Output of a DFT surrogate:

Calculations on the (11-1) surface of Tl2SiS3 (C2/m) with ML-r2SCAN meta-GGA yield an E_vac − E_VBM of 5.24 eV. Calculations on the (010) surface plane of monoclinic MoAc₂SrO₆ (No. 14) with ML-r2SCAN meta-GGA yield an E_vac − E_VBM of 3.09 eV. With ML-r2SCAN meta-GGA, we obtain for the (110) surface plane of cubic Al₅Fe₃O₁₂ (No. 230) an E_vac − E_VBM of 6.17 eV. With ML-r2SCAN+rVV10, we obtain for the (100) surface plane of orthorhombic InCd₂PTe₂ (No. 36) an E_vac − E_VBM of 5.49 eV. With ML-r2SCAN+U, we obtain for the (102) surface plane of tetragonal CrCoNiO₄ (No. 76) an E_vac − E_VBM of 5.18 eV. With ML-r2SCAN meta-GGA, we obtain for the (001) surface plane of monoclinic Mo₂ZnO₇ (No. 4) an E_vac − E_VBM of 8.80 eV. Calculations on the (10-14) surface of Mg4Sc5In3S16 (R-3m) with ML-r2SCAN+rVV10 yield an E_vac − E_VBM of 5.97 eV. Calculations on the (210) surface of LiRaN (P213) with ML-r2SCAN meta-GGA yield an E_vac − E_VBM of 1.96 eV. Calculations on the (201̄) surface plane of monoclinic ScTe₂ (No. 12) with ML-r2SCAN meta-GGA yield an E_vac − E_VBM of 5.10 eV. With ML-r2SCAN+U, we obtain for the (100) surface plane of monoclinic ferrous metasilicate (No. 12) an E_vac − E_VBM of 4.91 eV. Calculations on the (201̄) surface plane of monoclinic VSrCsO₄ (No. 11) with ML-r2SCAN meta-GGA yield an E_vac − E_VBM of 4.97 eV. With ML-r2SCAN+rVV10, we obtain for the (110) surface plane of tetragonal SnBiLiSe₄ (No. 126) an E_vac − E_VBM of 5.65 eV. Calculations on the (010) surface plane of orthorhombic cadmium tin phosphide (No. 26) with ML-r2SCAN meta-GGA yield an E_vac − E_VBM of 5.17 eV. With ML-r2SCAN meta-GGA, we obtain for the (311̄) surface plane of monoclinic Ca₃SrO₄ (No. 12) an E_vac − E_VBM of 4.08 eV. Calculations on the (101̄) surface plane of monoclinic Hf₃Ca₂Sr₄Na₆Se₁₅ (No. 12) with ML-r2SCAN meta-GGA yield an E_vac − E_VBM of 5.00 eV. Calculations on the (110) surface of MgMnO2 (Pmmn) with ML-r2SCAN meta-GGA yield an E_vac − E_VBM of 3.48 eV. With ML-r2SCAN+rVV10, we obtain for the (112) surface plane of orthorhombic Cs₃SbSe₄ (No. 62) an E_vac − E_VBM of 4.30 eV. Calculations on the (001) surface plane of monoclinic V₄Li₂O₁₁ (No. 12) with ML-r2SCAN+U+rVV10 yield an E_vac − E_VBM of 7.99 eV. With ML-r2SCAN+rVV10, we obtain for the (101) surface plane of monoclinic GaHF₄ (No. 11) an E_vac − E_VBM of 10.27 eV. With ML-DFT (PBEsol), we obtain for the (001) surface plane of pseudobrookite-type cobalt dititanate an E_vac − E_VBM of 5.15 eV. Calculations on the (0001) surface plane of trigonal BiGeSe₄ (No. 143) with ML-r2SCAN meta-GGA yield an E_vac − E_VBM of 5.91 eV. With ML-r2SCAN+rVV10, we obtain for the (100) surface plane of tetragonal Si₅Se₆S₄ (No. 82) an E_vac − E_VBM of 6.07 eV. With ML-r2SCAN+rVV10, we obtain for the (100) surface plane of triclinic Ca₂PoTe₂As₄S₈ (No. 1) an E_vac − E_VBM of 5.45 eV. With ML-r2SCAN meta-GGA, we obtain for the (211) surface plane of pyrochlore calcium pyroniobate an E_vac − E_VBM of 5.20 eV. Calculations on the (011) surface plane of monoclinic BaNaSbS₃ (No. 14) with ML-r2SCAN+rVV10 yield an E_vac − E_VBM of 4.64 eV. With ML-r2SCAN+rVV10, we obtain for the (010) surface plane of monoclinic MgGeAsP (No. 9) an E_vac − E_VBM of 5.54 eV. With ML-r2SCAN meta-GGA, we obtain for the (111) surface plane of orthorhombic Ti₃Ba₄O₁₀ (No. 64) an E_vac − E_VBM of 4.36 eV. With ML-r2SCAN+rVV10, we obtain for the (0001) surface plane of rhombohedral yttrium(III) selenide (No. 166) an E_vac − E_VBM of 6.99 eV. Calculations on the (0001) surface plane of trigonal Bi₂Ga₂Tl₂O₇ (No. 164) with ML-r2SCAN meta-GGA yield an E_vac − E_VBM of 5.63 eV. With ML-r2SCAN+rVV10, we obtain for the (100) surface plane of tetragonal ZnLiRbPo₂ (No. 119) an E_vac − E_VBM of 4.56 eV. With ML-r2SCAN meta-GGA, we obtain for the (110) surface plane of triclinic Fe₂Bi₂Sr₃BaO₁₂ (No. 1) an E_vac − E_VBM of 4.62 eV. With ML-r2SCAN+rVV10, we obtain for the (110) surface plane of orthorhombic calcium plumbate (No. 55) an E_vac − E_VBM of 4.54 eV.